Estimated by a model fitted to DFT

According to surrogate hybrid DFT (HSE06), the (Si_{N} + K_{i}) complex in β-Si3N4 (remark: shallow levels aren't counted) has a transition level above valence band (+2/0) of 2.49 eV.